Machine-learning estimates, not calculations

RbI(100) [Fm-3m] covered by AlN(10-10) [P63mc] by ML-estimated r2SCAN+rVV10 → separation work 0.7 J/m^2
Pmmn RuB2(110) on Cc Cu2SiSe3(010) by ML-estimated r2SCAN+rVV10 (remark: this method failed a lab check: work of separation) → separation work 1.8 J/m^2